Surrogate-model predictions

Formula & Space group & Case & Functional & Remark & Result \\
\hline
zircon-type ZrSiO4 & - & complex of Be replacing a Zr atom and Li substituting for Zr & surrogate HSE06 & - & binding energy at E_F = the valence band's top 0.64 eV \\
Cu2O & Pn-3m & 1NN complex of Cl on the O sublattice with substitutional In on the Cu site & estimated HSE06 & - & binding energy at E_F = the conduction band's bottom -1.45 eV \\
zinc-blende InP & - & Li on In's site next to interstitial Fe & ML-HSE06 & - & energy lowering upon pairing, Li_In(-2) + Fe_i(+1) → Li_In–Fe_i(-1) 1.18 eV \\
3C-SiC & F-43m & nearest-neighbor pair of a Sb_C substitution and B substituting for C & ML-predicted HSE06 & - & binding energy (positive if they attract) (B_C(0) + Sb_C(+1) → B_C–Sb_C(+1)) 0.63 eV \\
beta-Ga2O3 & - & single Cl interstitial and W substituting for Ga on neighbouring sites & ML-predicted HSE06 & shallow levels aren't counted & thermodynamic +3/+2 level above the valence band 1.74 eV \\
2H-MoS2 & P63/mmc & Ba_Mo substitutional defect paired with substitutional Zr on the Mo site at nearest-neighbour distance & surrogate HSE06 & shallow levels aren't counted & -1/-2 level relative to the VBM 0.46 eV \\
zinc-blende GaAs & F-43m & substitutional rhenium on the gallium sublattice next to yttrium at a gallium site & surrogate HSE06 & - & binding energy of the neutral pair 0.14 eV \\
ferroelectric orthorhombic HfO2 & - & complex of Be at a Hf site and Sc on the Hf site & surrogate HSE06 & - & stabilization energy of the pair in Be_Hf(+1) + Sc_Hf(0) → Be_Hf–Sc_Hf(+1) 1.09 eV \\